Machine-learning estimates, not calculations

formula, theory, remark, work of separation [J/m²]
Pd3Te2(110) grown on AlP(111)B, ML-r2SCAN+rVV10, this method failed a lab check: work of separation, 1.68
CuBSe2(101) grown on hexagonal GaN(11-20), ML-r2SCAN+rVV10, -, 1.19
NdMg2(110) grown on Sr3BiN(110), ML-r2SCAN+rVV10, this method failed a lab check: work of separation, 1.05
P63/mmc Ti2AlN(0001) on P4/mmm CuAu(001), ML-r2SCAN+rVV10, -, 4.36
NiSi(001) grown on Ti2InN(10-10), ML-r2SCAN+rVV10, -, 2.18
Ti2GaC(0001) grown on Rb2SnCl6(111), ML-r2SCAN+rVV10, this method failed a lab check: work of separation, 2.49
ZrSi2(021) grown on YB2(10-10), ML-r2SCAN+rVV10, -, 3.85
P63/mmc Ru(10-10) on Pmn21 WTe2(001), ML-r2SCAN+rVV10, -, 1.82
Mo2N(101) grown on Pt(100), ML-r2SCAN+rVV10, -, 5.4
Nb3B4(001) grown on VB(010), ML-r2SCAN+rVV10, -, 4.94
TiGe2(001) grown on CdCl2(0001), ML-r2SCAN+rVV10, this method failed a lab check: work of separation, 0.35
Pd(111) on NaF(110) (rock salt structure), ML-r2SCAN+rVV10, this method failed a lab check: a work of adhesion's change between two substrates, 0.63
Rh(110) grown on GdNbO4(010), ML-r2SCAN+rVV10, this method failed a lab check: work of separation, 1.16
WC(10-11) grown on MgAu(110), ML-r2SCAN+rVV10, -, 2.68
W(110) on Sb2O3(100) (valentinite structure), ML-r2SCAN+rVV10, this method failed a lab check: a work of adhesion's change between two substrates, 0.88
Pa(110) grown on BaGeO3(001), ML-r2SCAN+rVV10, this method failed a lab check: work of separation, 1.38
Ta4AlC3(0001) grown on Co2FeAl(111), ML-r2SCAN+rVV10, -, 4.79
In(101) grown on BaWO4(101), ML-r2SCAN+rVV10, this method failed a lab check: work of separation, 0.42
RuGa2(001) grown on GaAs(110), ML-r2SCAN+rVV10, -, 1.45
Hf2Te(001) grown on Cu(110), ML-r2SCAN+rVV10, -, 1.87
HfMo2(110) grown on Lu2WO6(101), ML-r2SCAN+rVV10, this method failed a lab check: work of separation, 2.78
BaNbO3(100) grown on Ti5Si4(001), ML-r2SCAN+rVV10, -, 2.79
Os(0001) grown on ScBO3(10-11), ML-r2SCAN+rVV10, this method failed a lab check: work of separation, 0.9
Re(10-10) grown on PbCl2(001), ML-r2SCAN+rVV10, this method failed a lab check: work of separation, 1.11